| formula | theory | remark | result |
|---|---|---|---|
| single-layer antimonene supported on Cu(100) | ML-r2SCAN+rVV10 with HSE06 band edges | this method failed a lab check | electron barrier 0.74 eV |
| melt-quenched amorphous Te₄₃Ge₂₈Se₂₁Si₈ | ML-r2SCAN+D3 | a learned potential made the glass | formation energy -0.04 eV/atom |